Properties predicted by machine learning (not calculations):

Mg3In2Ag4Te5Pb4 (R-3m) / ML-r2SCAN+rVV10 / reflectance (450 nm): 54.1 %
In8AlSb2 (C2/m) / ML-r2SCAN / reflectance (450 nm): 80.2 %
MnNiPd3 (Cmcm) / ML-r2SCAN / reflectance (450 nm): 58.1 %
La4SiSeS2 (P2/m) / ML-r2SCAN / reflectance (450 nm): 25.4 %
Cu2Au3Al4Sn (P-4m2) / ML-r2SCAN / reflectance (450 nm): 63.2 %
TiMn2AlRh2 (Cm) / ML-r2SCAN / reflectance (450 nm): 52.6 %
Fe3Ni2B4Mo (Cm) / ML-r2SCAN / reflectance (450 nm): 51.9 %
Sr4Pd5ZnP6 (Immm) / ML-r2SCAN / reflectance (450 nm): 35.1 %
Sc3AgGa3Ge2 (P-62m) / ML-r2SCAN / reflectance (450 nm): 54.6 %
RuCuSn4 (I4/mcm) / ML-r2SCAN / reflectance (450 nm): 55.1 %
Y2NiPt4Cr3 (P-4m2) / ML-r2SCAN / reflectance (450 nm): 50.9 %
LaPdAl2 (Pmmn) / ML-r2SCAN / reflectance (450 nm): 48.5 %